ML estimates (not calculations).

- amorphous Ge<sub>5</sub>As<sub>42</sub>Se<sub>53</sub> (at.%): ML-r2SCAN+rVV10 (remark: a learned potential made the glass) modulus of elasticity in tension 15.8 GPa
- amorphous Mo<sub>30</sub>Zr<sub>6</sub>B<sub>64</sub> (at.%): ML-r²SCAN (remark: a learned potential made the glass; the modulus is about 15% above a fully relaxed glass's) modulus of elasticity in tension 271 GPa
- amorphous (SiO<sub>2</sub>)<sub>0.61</sub>(WO<sub>3</sub>)<sub>0.33</sub>(TiO<sub>2</sub>)<sub>0.06</sub>: ML-r2SCAN+rVV10 (remark: a learned potential made the glass) modulus of elasticity in tension 47.4 GPa
- amorphous Al<sub>11</sub>Si<sub>11</sub>B<sub>68</sub>H<sub>10</sub> (at.%, 2.298 g/cm3): ML-r2SCAN+rVV10 (remark: a learned potential made the glass) modulus of elasticity in tension 212 GPa
- amorphous Mo63P31B6: ML-r²SCAN (remark: a learned potential made the glass; the modulus is about 15% above a fully relaxed glass's) modulus of elasticity in tension 197 GPa
- amorphous Ni<sub>32</sub>Hf<sub>28</sub>N<sub>19</sub>H<sub>21</sub> (at.%, 2.638 g/cm3): ML-r2SCAN+rVV10 (remark: a learned potential made the glass) modulus of elasticity in tension 195 GPa
- amorphous (In<sub>2</sub>O<sub>3</sub>)<sub>0.205</sub>(ZnO)<sub>0.397</sub>(Al<sub>2</sub>O<sub>3</sub>)<sub>0.164</sub>(TiO<sub>2</sub>)<sub>0.233</sub>: ML-r2SCAN+rVV10 (remark: a learned potential made the glass) modulus of elasticity in tension 111 GPa
- amorphous (La<sub>2</sub>O<sub>3</sub>)<sub>0.379</sub>(SiO<sub>2</sub>)<sub>0.414</sub>(ZrO<sub>2</sub>)<sub>0.207</sub>: ML-r2SCAN+rVV10 (remark: a learned potential made the glass) modulus of elasticity in tension 84 GPa
- amorphous (MgO)<sub>0.86</sub>(Ta<sub>2</sub>O<sub>5</sub>)<sub>0.117</sub>(HfO<sub>2</sub>)<sub>0.022</sub>: ML-r2SCAN+rVV10 (remark: a learned potential made the glass) modulus of elasticity in tension 125 GPa
- amorphous Ge74Hf26 oxide: ML-r2SCAN+rVV10 (remark: a learned potential made the glass) modulus of elasticity in tension 66 GPa
- amorphous Sb11S89: ML-r2SCAN+rVV10 (remark: a learned potential made the glass) modulus of elasticity in tension 11.6 GPa
- amorphous Ni<sub>73</sub>P<sub>6</sub>N<sub>21</sub> (at.%): ML-r²SCAN (remark: a learned potential made the glass; the modulus is about 15% above a fully relaxed glass's) modulus of elasticity in tension 120 GPa
- amorphous (Ta<sub>2</sub>O<sub>5</sub>)<sub>0.97</sub>(Bi<sub>2</sub>O<sub>3</sub>)<sub>0.03</sub>: ML-r2SCAN+rVV10 (remark: a learned potential made the glass) modulus of elasticity in tension 91 GPa
- amorphous Ba<sub>0.46</sub>Si<sub>0.35</sub>Y<sub>0.1</sub>Zr<sub>0.09</sub>O<sub>1.029</sub>N<sub>0.307</sub>: ML-r2SCAN+rVV10 (remark: a learned potential made the glass) modulus of elasticity in tension 64 GPa
- amorphous Co<sub>44</sub>Si<sub>6</sub>Te<sub>50</sub> (at.%): ML-r2SCAN+rVV10 (remark: a learned potential made the glass) modulus of elasticity in tension 39.8 GPa
- amorphous Si90La8B2 oxide: ML-r2SCAN+rVV10 (remark: a learned potential made the glass) modulus of elasticity in tension 64 GPa